# Machine-learning estimates (not simulated directly)

Calculations on BaSrCuTeO6 in F-43m, no. 216 with ML-r2SCAN yield an electronic permittivity of 4.98.

With ML-r²SCAN+rVV10 with HSE06 band edges, we obtain for cubic NdB6 (111) deposited on orthorhombic BaAu2P4 (011) (remark: this method failed a lab check; 4f levels left out) an electron barrier of 0.38 eV.